These calculated values have been blurred a little, so none is exact

approximate HSE06 predicts that the vacancy-magnesium pair (V(O)–Mg(Al)) in θ-alumina has a pairing energy (isolated defects minus complex) for Mg(Al)′ + V(O)^{×} -> (Mg(Al)–V(O))′ of 0.18 eV.
approximate HSE06 predicts that the oxygen-carbon pair (O(i)–C(Si)) in 4H-silicon carbide (remark: C_Si–O_i(+3) can rearrange into a lower defect; the host may rearrange around C_Si–O_i(+3); C_Si–O_i can rearrange into a lower defect) has a pairing energy (isolated defects minus complex) for Fermi level at the valence band maximum of 1.79 eV.
approximate HSE06 predicts that Y on Hf's site next to interstitial H in HfO2 (Pca21) (remark: the host may rearrange around Y_Hf(+1)) has a pairing energy (isolated defects minus complex) for Fermi level at the host's own trapped hole's level of -0.06 eV.
approximate HSE06 predicts that the vacancy-phosphorus pair (V(N)–P(N)) in wurtzite gallium nitride (P6_3mc) has a pairing energy (isolated defects minus complex) for neutral pair from neutral constituents of 0.76 eV.
approximate HSE06 gives the oxygen-germanium pair (O(i)–Ge(Zr)) in monoclinic zirconia a pairing energy (isolated defects minus complex) for Ge(Zr)′′ + O(i)′′ -> (Ge(Zr)–O(i))′′′′ of -0.56 eV.